Estimated by a model fitted to DFT

| Formula | Theory | Remark | Result |
|---|---|---|---|
| Sc$_{5}$Ge$_{3}$ (10-10)/TiAl (110) | ML-r²SCAN+rVV10 | - | separation work 2.62 J m⁻² |
| P4/mmm SrNb4O6(001) on P42/mnm Ti2N(210) | ML-r²SCAN+rVV10 | - | separation work 2.23 J m⁻² |
| Fd-3m MgSc2S4(100) on I-42m Ag2ZnSnS4(001) | ML-r²SCAN+rVV10 | - | separation work 0.54 J m⁻² |
| Pd$_{7}$Se$_{4}$ (010)/SrO (100) | ML-r²SCAN+rVV10 | this method failed a lab check: work of separation | separation work 0.97 J m⁻² |
| CsBr (110)/InGaAs$_{2}$ (100) [zincblende (110)] | ML-r²SCAN+rVV10 | - | separation work 0.37 J m⁻² |
| P-3m1 Ni2In3(10-10) on Fm-3m Rb2TeCl6(100) | ML-r²SCAN+rVV10 | this method failed a lab check: work of separation | separation work 0.34 J m⁻² |
| LaSn$_{3}$ (100)/Lu (10-11) | ML-r²SCAN+rVV10 | - | separation work 2.68 J m⁻² |
| Pt$_{2}$Si (101)/In$_{2}$Ge$_{2}$O$_{7}$ (010) | ML-r²SCAN+rVV10 | this method failed a lab check: work of separation | separation work 1.39 J m⁻² |
| PtSn (10-10)/TiO$_{2}$ (112) [I4$_{1}$/amd] | ML-r²SCAN+rVV10 | this method failed a lab check: work of separation | separation work 0.53 J m⁻² |
| Na (110) on top of Li$_{2}$O (111) | ML-r²SCAN+rVV10 | this method failed a lab check: a work of adhesion's change between two substrates | ideal work of separation (W$_{sep}$) 0.24 J m⁻² |
| LaOF (100)/RuSe$_{2}$ (100) | ML-r²SCAN+rVV10 | - | separation work 0.64 J m⁻² |
| CaGa$_{4}$O$_{7}$ (100)/SrSb$_{2}$O$_{6}$ (11-20) | ML-r²SCAN+rVV10 | - | separation work 1.79 J m⁻² |
| Pm-3m FeCo(110) on Im-3m Nb(110) | ML-r²SCAN+rVV10 | - | separation work 4.94 J m⁻² |
| TaRu (110)/MgGeP$_{2}$ (110) | ML-r²SCAN+rVV10 | this method failed a lab check: work of separation | separation work 3.05 J m⁻² |
| RuAl (100)/YCu$_{5}$ (0001) | ML-r²SCAN+rVV10 | - | separation work 4.39 J m⁻² |
| Pm-3m LaPb3(110) on Cmcm TiSi2(021) | ML-r²SCAN+rVV10 | - | separation work 1.69 J m⁻² |
| Ni$_{2}$Ge (100)/NiAs (10-11) | ML-r²SCAN+rVV10 | - | separation work 2.46 J m⁻² |
| P63/mmc Pm(0001) on Fm-3m PmPo(100) | ML-r²SCAN+rVV10 | - | separation work 1.7 J m⁻² |
| Pd (111) on top of SnO2-terminated BaSnO$_{3}$ (001) | ML-r²SCAN+rVV10 | this method failed a lab check: a work of adhesion's change between two substrates | ideal work of separation (W$_{sep}$) 1.87 J m⁻² |
| FeSe$_{2}$ (001)/hexagonal MoS$_{2}$ (0001) | ML-r²SCAN+rVV10 | - | separation work 0.38 J m⁻² |
| K (110) on top of HfSi (111) | ML-r²SCAN+rVV10 | this method has passed no lab check, and failed one on pairs that react | ideal work of separation (W$_{sep}$) 0.89 J m⁻² |
| HfIr$_{3}$ (111)/ZrTe$_{2}$ (0001) | ML-r²SCAN+rVV10 | - | separation work 1.33 J m⁻² |
| I4/mmm Y2BiO2(001) on Pm-3m LaAlO3(100) | ML-r²SCAN+rVV10 | this method failed a lab check: work of separation | separation work 2.73 J m⁻² |
| Fm-3m LaTe(100) on R-3m NaErS2(0001) | ML-r²SCAN+rVV10 | this method failed a lab check: work of separation | separation work 0.74 J m⁻² |